Neural-network predictions (not first-principles results).

InₓGa₁₋ₓAs (x = 0.9375)/InₓGa₁₋ₓSb (x = 0.3125) heterostructure, (001) orientation, at the in-plane lattice constant of GaAs / ML-HSE06+SOC / estimated first layer's gap: 0.35 eV
In₀.₇₅Al₀.₁₈₇₅Ga₀.₀₆₂₅As₀.₇₅Sb₀.₂₅/In₀.₉₃₇₅Al₀.₀₆₂₅As₀.₉₃₇₅Sb₀.₀₆₂₅ heterostructure, (001) orientation, at the in-plane lattice constant of GaSb / ML-HSE06+SOC / estimated first layer's gap: 0.40 eV
In0.625Al0.375As0.5P0.5/In0.1875Al0.3125Ga0.5As on GaAs(001) / ML-HSE06+SOC / estimated first layer's gap: 1.7 eV
AlP0.875Sb0.125/InAs on GaAs(110) / ML-HSE06+SOC / estimated first layer's gap: 1.7 eV
AlSb/AlAs₁₋ₓSbₓ (x = 0.5) heterostructure, (001) orientation, at the in-plane lattice constant of In₀.₁₂₅Al₀.₈₇₅Sb / ML-HSE06+SOC / estimated first layer's gap: 1.5 eV
InₓGa₁₋ₓAs (x = 0.3125)/GaAs heterostructure, (001) orientation, at the in-plane lattice constant of Al₀.₅₆₂₅Ga₀.₄₃₇₅P / ML-HSE06+SOC / estimated first layer's gap: 0.9 eV
Si0.875Sn0.125/AlAs on Ge(110) / ML-HSE06+SOC / estimated first layer's gap: 0.8 eV
HgₓCd₁₋ₓS (x = 0.375)/Hg₀.₁₂₅Zn₀.₂₅Cd₀.₆₂₅S₀.₈₇₅Te₀.₁₂₅ heterostructure, (001) orientation, at the in-plane lattice constant of MgSe₀.₈₇₅Te₀.₁₂₅ / ML-HSE06+SOC / estimated first layer's gap: 1.2 eV
InP/AlP0.625Sb0.375 on GaAs(001) / ML-HSE06+SOC / estimated first layer's gap: 1.4 eV
Al0.8125Ga0.1875P/AlAs0.0625P0.9375 on AlP(110) / ML-HSE06+SOC / estimated first layer's gap: 2.3 eV
GaAs/Si₀.₄₆₈₇₅Ge₀.₄₃₇₅Sn₀.₀₉₃₇₅ heterostructure, (001) orientation, at the in-plane lattice constant of GaAs / ML-HSE06+SOC / estimated first layer's gap: 1.3 eV
In0.4375Ga0.5625As0.125P0.875/In0.125Al0.625Ga0.25As0.5Sb0.5 on Al0.9375Ga0.0625As(110) / ML-HSE06+SOC / estimated first layer's gap: 1.8 eV
InₓGa₁₋ₓAs (x = 0.875)/AlₓGa₁₋ₓSb (x = 0.375) heterostructure, (001) orientation, at the in-plane lattice constant of AlSb / ML-HSE06+SOC / estimated first layer's gap: 0.17 eV
In₀.₄₃₇₅Ga₀.₅₆₂₅As₀.₆₂₅P₀.₃₇₅/CdₓMg₁₋ₓS (x = 0.25) heterostructure, (001) orientation, at the in-plane lattice constant of Si₀.₃₄₃₇₅Ge₀.₆₅₆₂₅ / ML-HSE06+SOC / estimated first layer's gap: 1.2 eV
InₓGa₁₋ₓAs (x = 0.4375)/Ge heterostructure, (001) orientation, at the in-plane lattice constant of GaAs₀.₉₃₇₅P₀.₀₆₂₅ / ML-HSE06+SOC / estimated first layer's gap: 0.8 eV
Al0.0625Ga0.9375Sb/In0.5Ga0.5As0.625Sb0.375 on GaSb(001) / ML-HSE06+SOC / estimated first layer's gap: 0.6 eV
AlSb/Al0.9375Ga0.0625As0.1875Sb0.8125 on InP0.8125Sb0.1875(110) / ML-HSE06+SOC / estimated first layer's gap: 1.2 eV
Al0.875Ga0.125Sb/In0.25Al0.75Sb on GaSb(001) / ML-HSE06+SOC / estimated first layer's gap: 1.4 eV
GaAs0.5625P0.4375/In0.375Ga0.625As on GaAs(001) / ML-HSE06+SOC / estimated first layer's gap: 1.7 eV
AlP₁₋ₓSbₓ (x = 0.625)/In₀.₈₇₅Ga₀.₁₂₅As₀.₈₇₅Sb₀.₁₂₅ heterostructure, (001) orientation, at the in-plane lattice constant of GaP₀.₁₂₅Sb₀.₈₇₅ / ML-HSE06+SOC / estimated first layer's gap: 1.2 eV
InAs₁₋ₓPₓ (x = 0.25)/CdS heterostructure, (110) orientation, at the in-plane lattice constant of Zn₀.₆₈₇₅Cd₀.₃₁₂₅Se / ML-HSE06+SOC / estimated first layer's gap: 0.6 eV
Si₀.₃₇₅Ge₀.₅Sn₀.₁₂₅/Si₁₋ₓGeₓ (x = 0.6875) heterostructure, (001) orientation, at the in-plane lattice constant of GaAs / ML-HSE06+SOC / estimated first layer's gap: 0.7 eV
InₓAl₁₋ₓAs (x = 0.8125)/InAs₁₋ₓPₓ (x = 0.4375) heterostructure, (001) orientation, at the in-plane lattice constant of GaSb / ML-HSE06+SOC / estimated first layer's gap: 0.54 eV
MgₓZn₁₋ₓO (x = 0.25)/AlₓGa₁₋ₓN (x = 0.875) heterostructure, (0001) orientation, at the in-plane lattice constant of AlN / ML-HSE06+SOC / estimated first layer's gap: 3.0 eV
In₀.₃₇₅Al₀.₅Ga₀.₁₂₅As/In₀.₁₈₇₅Al₀.₆₂₅Ga₀.₁₈₇₅Sb heterostructure, (001) orientation, at the in-plane lattice constant of GaAs / ML-HSE06+SOC / estimated first layer's gap: 1.6 eV
Si₁₋ₓGeₓ (x = 0.4375)/Al₀.₂₅Ga₀.₇₅As₀.₄₃₇₅P₀.₅Sb₀.₀₆₂₅ heterostructure, (110) orientation, at the in-plane lattice constant of Ge / ML-HSE06+SOC / estimated first layer's gap: 0.9 eV
Ge/In₀.₅₆₂₅Al₀.₄₃₇₅As₀.₉₃₇₅P₀.₀₆₂₅ heterostructure, (001) orientation, at the in-plane lattice constant of GaAs₀.₆₈₇₅Sb₀.₃₁₂₅ / ML-HSE06+SOC / estimated first layer's gap: 0.44 eV
GaAs/InAs₁₋ₓPₓ (x = 0.375) heterostructure, (001) orientation, at the in-plane lattice constant of GaAs / ML-HSE06+SOC / estimated first layer's gap: 1.3 eV
In0.8125Ga0.1875As0.4375P0.5625/In0.4375Al0.5625As0.9375P0.0625 on GaAs(001) / ML-HSE06+SOC / estimated first layer's gap: 1.0 eV
In₀.₁₈₇₅Ga₀.₈₁₂₅As₀.₅₆₂₅P₀.₄₃₇₅/MgS heterostructure, (001) orientation, at the in-plane lattice constant of GaAs / ML-HSE06+SOC / estimated first layer's gap: 1.6 eV
InₓAl₁₋ₓAs (x = 0.125)/Al₀.₅₆₂₅Ga₀.₄₃₇₅As₀.₈₇₅Sb₀.₁₂₅ heterostructure, (001) orientation, at the in-plane lattice constant of GaAs / ML-HSE06+SOC / estimated first layer's gap: 1.9 eV
In₀.₁₈₇₅Al₀.₆₂₅Ga₀.₁₈₇₅As₀.₂₅Sb₀.₇₅/AlₓGa₁₋ₓP (x = 0.1875) heterostructure, (001) orientation, at the in-plane lattice constant of GaP / ML-HSE06+SOC / estimated first layer's gap: 0.42 eV